These calculated values have been blurred a little, so none is exact

With approximate HSE, we obtain for a nearest-neighbor La_Hf–Ta_Hf pair in ferroelectric orthorhombic HfO2 a binding energy (positive if they attract) (La_Hf(-1) + Ta_Hf(-2) → La_Hf–Ta_Hf(-3)) of 0.03 eV.